Estimated by a model fitted to DFT

estimated HSE06 run on α-quartz SiO2, single Se atom replacing O and the Be_Si substitutional defect on neighbouring sites (remark: shallow levels aren't counted) finished: CBM-referenced depth of ε(+1/0) = 5.49 eV